Learned estimates of DFT results (not calculations).

[ML-HSE06] AlCrSb2O8 in No. 44: saturation magnetic polarisation J_s = 0.000 T
[ML-r2SCAN+rVV10 shifted to the HSE06 gap] Ra2CuAsO in No. 11: optical absorption coefficient for vertical transitions at a wavelength of 589 nm = 10.7 per μm